Calculated results with some random noise added

Compound	Symmetry	Case	Theory	Remark	Result
monoclinic HfO2	P21/c	Nb on Hf's site next to Y on Hf's site	approximate DFT-HSE06	-	binding energy Eb (isolated defects minus complex) for Nb(Hf)[+1] + Y(Hf)[0] ⇌ (Nb(Hf)–Y(Hf))[+1] -0.13 eV
h-BN	-	Al–B complex (AlB–BN)	approximate DFT-HSE06	Al_B–B_N(+4) may not be converged; Al_B–B_N(+3) may not be converged	transition level ε(+4/+3) measured from the VBM -0.33 eV
La2O3	P-3m1	Ge migration by the interstitial mechanism, hexagonal, charge 0	approximate DFT-r2SCAN	The lowest form's or the saddle's largest moves, in the smaller cell and then in HSE06, add up to over 0.8 Å, so HSE06's value is less sure	migration energy in the (0 0 1) plane 1.27 eV
zinc-blende GaAs	F-43m	N on As's site next to O on As's site	approximate DFT-HSE06	the host may rearrange around N_As–O_As(-1); the host may rearrange around O_As(-1)	binding energy Eb (isolated defects minus complex) for Fermi energy at the conduction band edge 0.56 eV
α-quartz SiO2	P3_221, No. 154	As–O complex (As(Si)–O(i))	approximate DFT-HSE06	-	transition level ε(0/-1) measured from the VBM 2.69 eV
zinc-blende ZnTe	-	vacancy-assisted diffusion of substitutional Ni on Zn sites, q = -2, unpaired electrons: 2	approximate DFT-r2SCAN	-	migration barrier in all three dimensions 1.67 eV
rhombohedral YOF	-	Pt diffusing interstitially, q = +2	approximate DFT-r2SCAN	In r2SCAN the search met a form with two or more host atoms on other elements' sites, 2.5 eV under the path's top; The r2SCAN search in 96 sites also met a path whose top is at only about 2.0 eV	migration energy in the (0 0 1) plane 2.81 eV
ordered Hf0.5Zr0.5O2	Pc, No. 7	C–N complex (CO–NO), chemically ordered alloy	approximate DFT-HSE06	a level of C_O–N_O may be missing	binding energy Eb (isolated defects minus complex) for C(O)[0] + N(O)[-1] ⇌ (C(O)–N(O))[-1] 1.3 eV
wurtzite BeO	-	Li–vacancy complex (LiBe–VBe)	approximate DFT-HSE06	Li_Be–v_Be can rearrange into a lower defect	binding energy Eb (isolated defects minus complex) for Li(Be)[-1] + Va(Be)[-2] ⇌ (Li(Be)–Va(Be))[-3] -1.36 eV
Si-I	-	Ga–Cr complex (Ga(Si)–Cr(i))	approximate DFT-HSE06	-	binding energy Eb (isolated defects minus complex) for Fermi energy at mid-gap 0.89 eV
anatase TiO2	-	N–N complex (NO–NO)	approximate DFT-HSE06	N_O–N_O(+6) may not be converged; a level of N_O–N_O may be missing	binding energy Eb (isolated defects minus complex) for N(O)[+2] + N(O)[+4] ⇌ (N(O)–N(O))[+6] 2.94 eV
fluorite-type CaF2	-	Ta diffusing interstitially, q = +2, unpaired electrons: 1	approximate DFT-r2SCAN	-	migration barrier in all three dimensions 2.73 eV
rock-salt MgO	-	F–Na complex (FO–NaMg)	approximate DFT-HSE06	-	binding energy Eb (isolated defects minus complex) for Fermi energy at the valence band edge 0.66 eV
theta-Al2O3	-	vacancy–H complex (Va(O)–H(i))	approximate DFT-HSE06	the atom fills the vacancy	binding energy Eb (isolated defects minus complex) for Fermi energy at mid-gap 2.26 eV
sinoite (Si2N2O)	-	P–H complex (P(Si)–H(i))	approximate DFT-HSE06	P_Si–H_i(+2) is lower with its parts further apart	transition level ε(+2/0) measured from the VBM 2.34 eV
c-In2O3	-	Ga–Mo complex (GaIn–MoIn)	approximate DFT-HSE06	-	transition level ε(+3/+2) measured from the VBM 1.64 eV